Machine-learning estimates for known or invented materials.

## triclinic ZnAl₂Te₃S (P1)
ML-r²SCAN+SOC results
spin-orbit-induced spin splitting in the conduction band: 2.6 meV

## tetragonal Cu₄AuGa₅ intermetallic (P4/mmm)
ML-r²SCAN results
maximum Drude plasma frequency: 8.08 eV

## monoclinic YbRuBO₅ (C2/c)
ML-r²SCAN shifted to the HSE06 gap results
real part of the complex refractive index at 589 nm: 2.84

## Na2HTeSO5Cl3 (P21/c)
ML-r²SCAN results
mh* (DOS): 11.6 m0

## orthorhombic Au₄Ta₃Zr₄Os intermetallic (Amm2)
ML-r²SCAN results
electronic density of states at the Fermi level N(EF): 0.69 per eV per atom

## orthorhombic Ba₂Ta₂O₇ (barium tantalum oxide) (Imma)
ML-r²SCAN results
vib. free energy (200 K): 42.7 meV/atom

## tetragonal LaSc₆Co₃Bi₂As₂ (P4/m)
ML-r²SCAN results
elastic constant C66: 45.1 GPa

## trigonal CoNi₅H₃ (cobalt nickel hydride) (P31m)
ML-r²SCAN results
max. atomic moment: 1.88 μB

## hexagonal Ca₃PtAl₃Si₂ (calcium platinum aluminum silicide) (P-62m)
ML-r²SCAN results
interband part of Im ε(ω) at a photon energy of 1 eV: 13.3

## CaScReH6 (F-43m)
ML-r²SCAN shifted to the HSE06 gap results
direct optical absorption onset E_onset at 10 μm⁻¹: 3.29 eV

## RaSc2I2 (I4/mmm)
ML-r²SCAN+rVV10 results
K: 31 GPa

## tetragonal ZrPd₂Rh₇ intermetallic (I4/mmm)
ML-r²SCAN results
elastic constant C44: 135.3 GPa